Estimates for ideal, clean interfaces

According to estimated r2SCAN+rVV10, a molybdenum diphosphide (111)/calcium(110) stack has a W_sep of 2.08 J m⁻².
At the estimated r2SCAN+rVV10 level, a V2B3(111)/molybdenum phosphide (10-10) stack shows a W_sep of 2.7 J m⁻².
At the estimated r2SCAN+rVV10 level, a Ti2AlN(0001)/actinium oxide (0001) stack (remark: this method failed a lab check: work of separation) shows a W_sep of 1.7 J m⁻².
At the estimated r2SCAN+rVV10 level, gold(111) in contact with fluorite-structured cobalt disilicide (110) (remark: this method has passed no lab check, and failed one on pairs that react) shows a W_sep of 2.52 J m⁻².
According to estimated r2SCAN+rVV10, a tin(100)/gallium phosphide (110) stack (remark: this method failed a lab check: work of separation) has a W_sep of 0.81 J m⁻².
According to estimated r2SCAN+rVV10, a tellurium(10-10)/magnesium chloride (0001) stack has a W_sep of 0.16 J m⁻².
According to estimated r2SCAN+rVV10, a hexagonal niobium nitride (10-11)/platinum manganese (001) stack has a W_sep of 3.46 J m⁻².
At the estimated r2SCAN+rVV10 level, nickel(001) in contact with BaO-ended cubic perovskite-structured barium stannate (001) (remark: this method failed a lab check: a work of adhesion's change between two substrates) shows a W_sep of 1.02 J m⁻².
At the estimated r2SCAN+rVV10 level, a LiGa(110)/KLaO2(10-14) stack (remark: this method failed a lab check: work of separation) shows a W_sep of 0.71 J m⁻².
At the estimated r2SCAN+rVV10 level, cobalt aluminide (110) in contact with W-ended tungsten carbide-structured tungsten carbide (0001) (remark: this method has passed no lab check, and failed one on pairs that react) shows a W_sep of 4.86 J m⁻².
According to estimated r2SCAN+rVV10, antimony(0001) in contact with boron nitride (110) (zinc blende type) (remark: this method failed its lab check) has a W_sep of 0.46 J m⁻².
According to estimated r2SCAN+rVV10, an Al5C3N(0001)/neodymium oxychloride (001) stack has a W_sep of 0.29 J m⁻².
According to estimated r2SCAN+rVV10, a dimolybdenum nitride (101)/iron(110) stack has a W_sep of 4.67 J m⁻².
According to estimated r2SCAN+rVV10, Pm-3m NbO(100) on Fm-3m HfC(100) has a W_sep of 2.87 J m⁻².
At the estimated r2SCAN+rVV10 level, R-3m NaHoS2(10-11) on Pnma Ca2Si(001) shows a W_sep of 1.07 J m⁻².
At the estimated r2SCAN+rVV10 level, a Ti2AlN(0001)/Sm2O2Se(01-11) stack (remark: this method failed a lab check: work of separation) shows a W_sep of 2.69 J m⁻².
According to estimated r2SCAN+rVV10, sodium(110) in contact with cubic perovskite-structured SrVO3(110) (remark: this method has passed no lab check, and failed one on pairs that react) has a W_sep of 0.93 J m⁻².
At the estimated r2SCAN+rVV10 level, a NbRu(101)/indium monoselenide (0001) (P6_3/mmc) stack (remark: this method failed a lab check: work of separation) shows a W_sep of 1.75 J m⁻².
According to estimated r2SCAN+rVV10, a LiGa(100)/yttrium tetraboride (001) stack has a W_sep of 2.64 J m⁻².
At the estimated r2SCAN+rVV10 level, cobalt aluminide (110) in contact with FeB-structured zirconium monosilicide (210) (remark: this method has passed no lab check, and failed one on pairs that react) shows a W_sep of 3.16 J m⁻².
At the estimated r2SCAN+rVV10 level, a zirconium carbide (100)/selenium(10-10) stack (remark: this method failed a lab check: work of separation) shows a W_sep of 1.14 J m⁻².
At the estimated r2SCAN+rVV10 level, a Ti3Se4(11-20)/MgCu2(100) stack shows a W_sep of 1 J m⁻².
At the estimated r2SCAN+rVV10 level, a Nb3Al2C(100)/rubidium hexachloroplatinate (100) stack (remark: this method failed a lab check: work of separation) shows a W_sep of 0.76 J m⁻².
At the estimated r2SCAN+rVV10 level, titanium aluminide (101) in contact with B-ended CuAl2-structured dimolybdenum boride (001) (remark: this method has passed no lab check, and failed one on pairs that react) shows a W_sep of 4.34 J m⁻².
At the estimated r2SCAN+rVV10 level, a nickel monosilicide (001)/NiSi3P4(100) stack (remark: this method failed a lab check: work of separation) shows a W_sep of 2.09 J m⁻².
At the estimated r2SCAN+rVV10 level, an yttrium sesquicarbide (100)/aluminum niobate (001) stack (remark: this method failed a lab check: work of separation) shows a W_sep of 1.49 J m⁻².
At the estimated r2SCAN+rVV10 level, a tungsten carbide (11-20)/CsAgO(110) stack (remark: this method failed a lab check: work of separation) shows a W_sep of 1.18 J m⁻².
According to estimated r2SCAN+rVV10, an Ir2Si(001)/La2BiO2(101) stack has a W_sep of 1.92 J m⁻².
According to estimated r2SCAN+rVV10, a magnesium antimonide (01-11)/indium monoselenide (0001) (P6_3/mmc) stack has a W_sep of 0.1 J m⁻².
At the estimated r2SCAN+rVV10 level, a MgAu(110)/ZrW2(100) stack shows a W_sep of 3.43 J m⁻².
According to estimated r2SCAN+rVV10, titanium aluminide (101) in contact with N-ended ε-Fe2N-structured ditantalum nitride (−12−11) (remark: this method has passed no lab check, and failed one on pairs that react) has a W_sep of 3.89 J m⁻².
According to estimated r2SCAN+rVV10, a lead(110)/tungsten carbide (11-20) stack has a W_sep of 2.21 J m⁻².